Estimated by a model fitted to DFT

ML-estimated r2SCAN+rVV10 predicts that the tetragonal CuAu (001)/tetragonal NbAs (001) interface has a W_sep of 3.75 J/m². ML-estimated r2SCAN+rVV10 gives the fcc Au (100)/α-Pt2Si (101) interface a W_sep of 2.4 J/m². ML-estimated r2SCAN+rVV10 gives I4/mmm MoSi2(110) on C2/m Hf2Te(001) a W_sep of 1.79 J/m². ML-estimated r2SCAN+rVV10 predicts that the L12 NbIr3 (100)/orthorhombic YGe3 (010) interface has a W_sep of 5.14 J/m². ML-estimated r2SCAN+rVV10 predicts that the cubic AgBr (111)/cubic InP (111)A interface has a W_sep of 1.08 J/m². ML-estimated r2SCAN+rVV10 predicts that P63/mmc PdTe(10-11) on Fm-3m SrF2(111) (remark: this method failed a lab check: work of separation) has a W_sep of 0.28 J/m². ML-estimated r2SCAN+rVV10 predicts that C2/m NbAs2(001) on P42/mnm IrO2(110) has a W_sep of 3.62 J/m². ML-estimated r2SCAN+rVV10 gives the hexagonal TiB2 (0001)/α-Pt2Si (101) interface a W_sep of 4.58 J/m². ML-estimated r2SCAN+rVV10 gives I4/mcm RbN3(100) on P-3m1 PtS2(0001) a W_sep of 0.27 J/m². ML-estimated r2SCAN+rVV10 gives the cubic Ca (110)/cubic CsCl (110) interface (remark: this method failed a lab check: work of separation) a W_sep of 0.58 J/m². ML-estimated r2SCAN+rVV10 gives the hexagonal NiSb (10-11)/cubic RhSi (110) interface a W_sep of 2.29 J/m². ML-estimated r2SCAN+rVV10 predicts that the orthorhombic SiS2 (010)/cubic Cs2TeBr6 (100) interface has a W_sep of 0.17 J/m². ML-estimated r2SCAN+rVV10 predicts that Fm-3m ScSe(100) on Fdd2 Y3Ge5(010) has a W_sep of 0.97 J/m². ML-estimated r2SCAN+rVV10 predicts that the cubic Ge (100)/cubic YNiBi (100) interface has a W_sep of 1.77 J/m². ML-estimated r2SCAN+rVV10 gives P-3m1 PtSe2(0001) on Fd-3m LaPt2(110) a W_sep of 1.4 J/m². ML-estimated r2SCAN+rVV10 gives the tetragonal Ni3P (110)/rhombohedral Sb2Te3 (0001) interface (remark: this method failed a lab check: work of separation) a W_sep of 0.97 J/m².